Surrogate-model predictions

| Crystal | Functional | Work of separation W_sep [J m-2] |
|---|---|---|
| VNi3(001) (I4/mmm)/Ni3S2(10-11) (R32) interface | ML-estimated r2SCAN+rVV10 | 3.39 |